{"formula": "CeZn3", "sg": "P-1", "case": "(001) surface plane", "xc": "ML-r²SCAN", "surface energy σ [J/m²]": 1.1}
{"formula": "crystalline Hf3MoN4–ZrO2 interface", "xc": "ML-r²SCAN", "remark": "a learned potential made the glass", "W_sep (unrelaxed) [J/m²]": 3.0}
{"formula": "Mg3Te2Se", "sg": "P3m1", "case": "(0001) surface plane", "xc": "ML-r²SCAN+rVV10", "surface energy σ [J/m²]": 0.6}
{"formula": "YbFe5P3", "sg": "Pnma", "case": "(112) surface plane", "xc": "ML-r²SCAN", "surface energy σ [J/m²]": 1.5}
{"formula": "monolayer PdS2 on NbSe2", "xc": "ML-r²SCAN+rVV10 with HSE06 band edges", "remark": "this method failed a lab check", "Φ_Bn [eV]": 1.5}
{"formula": "InSe (0001) [P6_3/mmc] deposited on B2 TlCl (110), coincidence cell 2", "xc": "ML-r²SCAN+rVV10 with HSE06 band edges", "valence band discontinuity ΔE_v (positive if higher in the film) [eV]": 0.2}
{"formula": "Ba3Sc2Cu2PdO10", "sg": "C2/m", "xc": "ML-HSE", "electronic part of the relative permittivity (ε_el)": 4.6}
{"formula": "GdTlTeSe5", "sg": "C2/m", "case": "(11-2) surface plane", "xc": "ML-r²SCAN+rVV10", "IP [eV]": 5.2}